Surrogate-model predictions

At the ML-predicted HSE06 level, a nearest-neighbor pair of a Li_i interstitial and manganese on the hafnium site in m-HfO2 (remark: shallow levels aren't counted) shows a transition level above valence band (-1/-2) of 4.56 eV.

At the estimated HSE06 level, Si occupying one Ga site and one Li atom in an interstitial position on neighbouring sites in zinc-blende GaAs (space group F-43m) (remark: shallow levels aren't counted) shows a transition level above valence band (+2/0) of 1.22 eV.

According to surrogate HSE06, B at a Si site next to Li at a Si site in alpha-quartz SiO2 (space group P3221) (remark: shallow levels aren't counted) has a transition level for -2/-3 relative to the VBM of 4.64 eV.

According to ML-estimated HSE06, a C atom occupying a Si site next to a Nb atom occupying a Si site in beta-Si3N4 (space group P63/m) (remark: shallow levels aren't counted) has a +2/+1 charge-state transition energy above the VBM of 0.01 eV.

At the ML-estimated HSE06 level, a complex of substitutional Be on the Mg sublattice and F replacing an O atom in MgO (space group Fm-3m) (remark: shallow levels aren't counted) shows a transition level for 0/-1 relative to the VBM of 6.42 eV.

According to ML-estimated HSE06, the nearest-neighbour configuration of Sc substituting for B and Sc at a site normally held by B in bulk hexagonal BN (remark: shallow levels aren't counted) has a 0/-1 thermodynamic level (from VBM) of 4.64 eV.

According to surrogate HSE06, a W atom occupying a Zr site beside substitutional Cd on the Zr sublattice in monoclinic ZrO2 (space group P21/c) (remark: shallow levels aren't counted) has a transition level above valence band (+1/0) of 0.8 eV.

According to ML-HSE06, the 1NN complex of the Sc-on-Be substitution with K at an interstitial site in wurtzite BeO (space group P63mc) (remark: shallow levels aren't counted) has a (0/-1) level measured from the valence band maximum of 8.67 eV.

According to ML-estimated HSE06, the Ca_La substitutional defect in the first coordination shell of one N atom in place of a host O atom in rhombohedral LaAlO3 (remark: shallow levels aren't counted) has a +2/-1 thermodynamic level (from VBM) of 1.59 eV.

According to surrogate HSE06, P occupying one O site next to Fe on the Y sublattice in cubic Y2O3 (space group Ia-3) (remark: shallow levels aren't counted) has a E(+2/+1) − E_VBM of 2.77 eV.

According to ML-HSE06, W on Al's site next to interstitial Fe in theta-Al2O3 (remark: shallow levels aren't counted) has a +1/0 thermodynamic level (from VBM) of 4.45 eV.

According to estimated HSE06, In replacing a Ga atom paired with Mo at a Ga site in β-Ga2O3 (space group C2/m) (remark: shallow levels aren't counted) has a position of the +1/0 level above the VBM of 3.14 eV.

According to surrogate HSE06, a Zr atom occupying a Ge site next to a Co_i interstitial in rutile GeO2 (remark: shallow levels aren't counted) has a thermodynamic +3/+2 level above the valence band of 0.55 eV.

At the ML-predicted HSE06 level, Se on the O sublattice adjacent to the Ga_Si substitutional defect in zircon, ZrSiO4 (remark: shallow levels aren't counted) shows a transition level above valence band (+4/+3) of 0.56 eV.

At the surrogate HSE06 level, a nearest-neighbor pair of Ge at a Si site and substitutional B on the C sublattice in 3C-SiC (remark: shallow levels aren't counted) shows a 0/-1 level relative to the VBM of 0.77 eV.

According to ML-HSE06, the nearest-neighbour configuration of the Cl-on-O substitution and the Zr-on-La substitution in hexagonal La2O3 (remark: shallow levels aren't counted) has a thermodynamic -1/-2 level above the valence band of 5.12 eV.

According to ML-predicted HSE06, a complex of C replacing a Te atom and a C atom at an interstitial site in ZnTe (space group F-43m) (remark: shallow levels aren't counted) has a ε(0/-2) referenced to the valence band edge of 1.3 eV.

At the estimated HSE06 level, the first-neighbour pair formed by In occupying one Ti site and a vacancy on the Ti sublattice in anatase (TiO2) (remark: shallow levels aren't counted) shows a thermodynamic charge transition level (-1/-5) from the valence band of 1.97 eV.

At the ML-estimated HSE06 level, substitutional arsenic on the tin sublattice paired with a calcium atom occupying a tin site in rutile SnO2 (space group P42/mnm) (remark: shallow levels aren't counted) shows an energy of the +1/0 transition above the valence band top of 0.57 eV.

According to surrogate HSE06, Ag on the Si site next to a Pt atom occupying a Si site in Si-I (remark: shallow levels aren't counted) has a ε(0/-1) − E_V of 0.62 eV.

According to ML-predicted HSE06, the 1NN complex of Cu on the O sublattice with the Ge-on-Cu substitution in Cu2O (space group Pn-3m) (remark: shallow levels aren't counted) has a +2/+1 level, VBM-referenced of 0.89 eV.

At the estimated HSE06 level, a complex of the La-on-Zn substitution and Zr substituting for Zn at nearest-neighbour separation in zinc-blende ZnSe (remark: shallow levels aren't counted) shows a transition level above valence band (+2/+1) of 1.54 eV.